A fitted model's guesses for possibly hypothetical materials:

Compound & Space group & Functional & Estimated band gap [eV] \\
\hline
Rb5TlSe4 & Pm, monoclinic & ML-HSE06 & 1.96 \\